Estimated by a model fitted to DFT

formula  method  remark  ideal work of separation [J/m²]
CuAu(101)–LiGaO₂(100) interface  ML-r2SCAN+rVV10  this method failed a lab check: a work of adhesion's change between two substrates  1.44
Mo₃Ga(111) [Pm-3n] on a Nb₆C₅(11-1) [C2/m] substrate  ML-r2SCAN+rVV10  -  3.95
Al(001)–ZrN(001) interface  ML-r2SCAN+rVV10  this method has passed no lab check, and failed one on pairs that react  1.84
Ti₈C₅(01-12) [R-3m] on a NbC(100) [Fm-3m] substrate  ML-r2SCAN+rVV10  -  4.44
BaF₂(110) [Fm-3m] on a PtAs₂(110) [Pa-3] substrate  ML-r2SCAN+rVV10  -  0.44
PtCoO₂(01-12) [R-3m] on a TiO(20-1) [C2/m] substrate  ML-r2SCAN+rVV10  -  3.23
Nb₂Se(100) [C2/m] on a TcP₃(100) [Pnma] substrate  ML-r2SCAN+rVV10  this method failed a lab check: work of separation  1.81
SiO₂(100) [I-42d] on a K₂SnCl₆(110) [Fm-3m] substrate  ML-r2SCAN+rVV10  -  1.23
Be(0001) on C(001) (diamond structure)  ML-r2SCAN+rVV10  this method failed its lab check  2.96
Ta₅N₆(0001) [P6₃/mcm] on a MgAu(110) [Pm-3m] substrate  ML-r2SCAN+rVV10  -  2.28
CrB₄(100) [Pnnm] on a ScRh₃(100) [Pm-3m] substrate  ML-r2SCAN+rVV10  -  6.07
TiSi₂(001) [Fddd] on a Cu₂O(110) [Pn-3m] substrate  ML-r2SCAN+rVV10  this method failed a lab check: work of separation  2.56